Machine-learning estimates (not first-principles results).

Within ML-r²SCAN, CaZrSn in I4/mmm is found to have a shear modulus of 32.2 GPa.